compound; symmetry; theory; result
FrSb3O8; P-3; ML-r²SCAN shifted to the HSE06 gap; refractive index at 589 nm (across c) 1.82
Tl3Cr2F9; R-3c; ML-DFT (r2SCAN); hole mass (in the ab plane) 18.5 m_e
zinc-blende MnO (110) surface; -; ML-DFT (r2SCAN); tensile surface stress averaged over directions 0.18 N/m
YTeGa6; P4/mmm; ML-DFT (r2SCAN); wavelength (dip in reflectance) 539 nm